Neural-network predictions for real and hypothetical materials (not first-principles results)

amorphous SiO2/HfO2 with an oxide layer of 75% Lu and 25% Ti
functional: ML-r²SCAN
remark: a learned potential made the glass; this method failed a lab check; the HfO2 is largely crystalline
threshold shift: -0.15 V

amorphous SiO2/HfO2 with an oxide layer of 75% Rb and 25% Ba
functional: ML-r²SCAN
remark: a learned potential made the glass; this method failed a lab check; the HfO2 is largely crystalline
threshold shift: -2.05 V

amorphous SiO2/HfO2 interface modified by an oxide layer of 75 at.% Pm and 25 at.% Ga on a cation basis
functional: ML-r²SCAN
remark: a learned potential made the glass; this method failed a lab check; the HfO2 is largely crystalline
threshold shift: -0.44 V

amorphous SiO2/HfO2 interface modified by an oxide layer of 50 at.% In and 50 at.% W on a cation basis
functional: ML-r²SCAN
remark: a learned potential made the glass; this method failed a lab check; the HfO2 is largely crystalline
threshold shift: -0.20 V

amorphous SiO2/HfO2 with an oxide layer of 75% Mg and 25% Po
functional: ML-r²SCAN
remark: a learned potential made the glass; this method failed a lab check; the HfO2 is largely crystalline
threshold shift: -0.64 V

amorphous SiO2/HfO2 interface modified by an oxide layer of 50 at.% Sc and 50 at.% Mo on a cation basis
functional: ML-r²SCAN
remark: a learned potential made the glass; this method failed a lab check; the HfO2 is largely crystalline
threshold shift: -0.17 V

amorphous SiO2/HfO2 with an oxide layer of 75% Pb and 25% Al
functional: ML-r²SCAN
remark: a learned potential made the glass; this method failed a lab check; the HfO2 is largely crystalline
threshold shift: -0.75 V

amorphous SiO2/HfO2 interface modified by an oxide layer of 75 at.% V and 25 at.% Al on a cation basis
functional: ML-r²SCAN
remark: a learned potential made the glass; this method failed a lab check; the HfO2 is largely crystalline
threshold shift: -0.07 V

amorphous SiO2/HfO2 interface modified by an oxide layer of 50 at.% In and 50 at.% Ce on a cation basis
functional: ML-r²SCAN
remark: a learned potential made the glass; this method failed a lab check; the HfO2 is largely crystalline
threshold shift: -0.34 V

amorphous SiO2/HfO2 interface modified by an oxide layer of 50 at.% Sc and 50 at.% Li on a cation basis
functional: ML-r²SCAN
remark: a learned potential made the glass; this method failed a lab check; the HfO2 is largely crystalline
threshold shift: -0.58 V

amorphous SiO2/HfO2 interface modified by an oxide layer of 50 at.% B and 50 at.% Ge on a cation basis
functional: ML-r²SCAN
remark: a learned potential made the glass; this method failed a lab check; the HfO2 is largely crystalline
threshold shift: -0.15 V

amorphous SiO2/HfO2 interface modified by an oxide layer of 75 at.% Ba and 25 at.% Th on a cation basis
functional: ML-r²SCAN
remark: a learned potential made the glass; this method failed a lab check; the HfO2 is largely crystalline
threshold shift: -1.15 V

amorphous SiO2/HfO2 interface modified by an oxide layer of 75 at.% Ta and 25 at.% Y on a cation basis
functional: ML-r²SCAN
remark: a learned potential made the glass; this method failed a lab check; the HfO2 is largely crystalline
threshold shift: -0.17 V

amorphous SiO2/HfO2 interface modified by an oxide layer of 75 at.% Ga and 25 at.% Ac on a cation basis
functional: ML-r²SCAN
remark: a learned potential made the glass; this method failed a lab check; the HfO2 is largely crystalline
threshold shift: -0.16 V

amorphous SiO2/HfO2 interface modified by an oxide layer of 75 at.% Mo and 25 at.% Rb on a cation basis
functional: ML-r²SCAN
remark: a learned potential made the glass; this method failed a lab check; the HfO2 is largely crystalline
threshold shift: -0.93 V

amorphous SiO2/HfO2 interface modified by an oxide layer of 50 at.% B and 50 at.% Be on a cation basis
functional: ML-r²SCAN
remark: a learned potential made the glass; this method failed a lab check; the HfO2 is largely crystalline
threshold shift: 0.00 V

amorphous SiO2/HfO2 interface modified by an oxide layer of 75 at.% Be and 25 at.% Lu on a cation basis
functional: ML-r²SCAN
remark: a learned potential made the glass; this method failed a lab check; the HfO2 is largely crystalline
threshold shift: -0.03 V

amorphous SiO2/HfO2 interface modified by an oxide layer of 75 at.% Sn and 25 at.% Yb on a cation basis
functional: ML-r²SCAN
remark: a learned potential made the glass; this method failed a lab check; the HfO2 is largely crystalline
threshold shift: -0.05 V

amorphous SiO2/HfO2 interface modified by an oxide layer of 75 at.% Ra and 25 at.% Zr on a cation basis
functional: ML-r²SCAN
remark: a learned potential made the glass; this method failed a lab check; the HfO2 is largely crystalline
threshold shift: -0.92 V

amorphous SiO2/HfO2 interface modified by an oxide layer of 75 at.% Pm and 25 at.% Sn on a cation basis
functional: ML-r²SCAN
remark: a learned potential made the glass; this method failed a lab check; the HfO2 is largely crystalline
threshold shift: -0.44 V

amorphous SiO2/HfO2 interface modified by an oxide layer of 75 at.% Cs and 25 at.% B on a cation basis
functional: ML-r²SCAN
remark: a learned potential made the glass; this method failed a lab check; the HfO2 is largely crystalline
threshold shift: -1.95 V

amorphous SiO2/HfO2 interface modified by an oxide layer of 75 at.% Dy and 25 at.% Cs on a cation basis
functional: ML-r²SCAN
remark: a learned potential made the glass; this method failed a lab check; the HfO2 is largely crystalline
threshold shift: -0.74 V

amorphous SiO2/HfO2 interface modified by an oxide layer of 75 at.% Po and 25 at.% Nb on a cation basis
functional: ML-r²SCAN
remark: a learned potential made the glass; this method failed a lab check; the HfO2 is largely crystalline
threshold shift: -0.86 V

amorphous SiO2/HfO2 interface modified by an oxide layer of 75 at.% Ti and 25 at.% Pa on a cation basis
functional: ML-r²SCAN
remark: a learned potential made the glass; this method failed a lab check; the HfO2 is largely crystalline
threshold shift: -0.12 V

amorphous SiO2/HfO2 interface modified by an oxide layer of 75 at.% Eu and 25 at.% Ga on a cation basis
functional: ML-r²SCAN
remark: a learned potential made the glass; this method failed a lab check; the HfO2 is largely crystalline
threshold shift: -0.33 V

amorphous SiO2/HfO2 with an oxide layer of 50% Nb and 50% W
functional: ML-r²SCAN
remark: a learned potential made the glass; this method failed a lab check; the HfO2 is largely crystalline
threshold shift: -0.22 V

amorphous SiO2/HfO2 interface modified by an oxide layer of 75 at.% Lu and 25 at.% Gd on a cation basis
functional: ML-r²SCAN
remark: a learned potential made the glass; this method failed a lab check; the HfO2 is largely crystalline
threshold shift: -0.29 V

amorphous SiO2/HfO2 interface modified by an oxide layer of 75 at.% Ge and 25 at.% Mo on a cation basis
functional: ML-r²SCAN
remark: a learned potential made the glass; this method failed a lab check; the HfO2 is largely crystalline
threshold shift: -0.15 V

amorphous SiO2/HfO2 interface modified by an oxide layer of 75 at.% Zr and 25 at.% Ra on a cation basis
functional: ML-r²SCAN
remark: a learned potential made the glass; this method failed a lab check; the HfO2 is largely crystalline
threshold shift: -0.49 V

amorphous SiO2/HfO2 interface modified by an oxide layer of 75 at.% U and 25 at.% Sc on a cation basis
functional: ML-r²SCAN
remark: a learned potential made the glass; this method failed a lab check; the HfO2 is largely crystalline
threshold shift: -0.18 V

amorphous SiO2/HfO2 interface with 3.6×10¹⁴ gadolinium atoms per cm² added as an oxide layer
functional: ML-r²SCAN
remark: a learned potential made the glass; this method failed a lab check; the HfO2 is largely crystalline
threshold shift: -0.45 V

amorphous SiO2/HfO2 interface modified by an oxide layer of 75 at.% La and 25 at.% Na on a cation basis
functional: ML-r²SCAN
remark: a learned potential made the glass; this method failed a lab check; the HfO2 is largely crystalline
threshold shift: -0.97 V